Estimates, from a fitted model

For each compound: ML-estimated volume per atom [Å³]; ML-estimated highest optical phonon frequency [cm-1]; ML-estimated heat conductivity [W/(m K)]; ML-estimated melting temperature [K]
Cu3P11 is 17.8, 510, 6.1, 1031
KBa4Fe6As7 is 23, 273, 2.2, 1528
ScH5C5SClO is 13.2, 3568, 2.3, 584
CsPr2RbS4 is 30, 254, 1.6, 1733
NaCr2AgO7 is 14.0, 933, 1.4, 789
C12H22FeO6 is 8.7, 3287, 2.6, 370
CdH11C4N5Cl2 is 10.9, 3239, 1.5, 509
TiNiPt2 [P4/mmm, no. 123] is 13.8, 221, 15, 1884
VNiPb0.98Bi0.02 is 16.8, 253, 3.6, 1182
Ag2PdBr4 [Cmce] is 27, 246, 0.49, 627
Li3Bi7S16Pb3Ag2 is 24, 325, 0.56, 1057
Ba0.08Sc0.92PO4 is 12.4, 1157, 4.9, 1746
Te7H5F6OTa is 19.2, 1698, 1.0, 582
Mn3Pd2O8 is 10.7, 688, 7.6, 1532
Li8CuSF8 is 10.3, 607, 2.2, 935
Cs2Rb2Sm4Nb2O13 is 17.4, 769, 1.0, 1845
Lu2ZnSe4 is 26, 229, 2.1, 1713
ScHF is 10.9, 1102, 9, 1376
Au3Pd2Co2 [Pnma, no. 62] is 14.8, 226, 41, 1277
CsGaH4O2F4 [C2/c] is 12.5, 2501, 1.1, 611
K4Pr9Se9 is 30, 185, 10, 1671
Mo3NaO9 [P6_3/mcm, no. 193] is 13.4, 976, 2.5, 1091
AgH6C6O4Br [Cmcm, no. 63] is 11.3, 3326, 1.3, 481
Ta5Bi4 is 23, 211, 4.8, 1603
Na6LaH6Bi3Br6O3 is 21, 1778, 0.75, 688
PdNb4S8 is 18.1, 433, 3.3, 1562
Ta2Cs3CuO12 is 18.0, 995, 1.3, 1070
FeC5SO7 is 16.0, 1983, 3.8, 648
SmPt2Au2 is 18.5, 201, 25, 1790
GdY2Al10 is 19.4, 345, 21, 1542
AuBiF6 is 15.3, 588, 1.0, 612
Tl2Mo3Rh6 is 15.3, 244, 14, 1626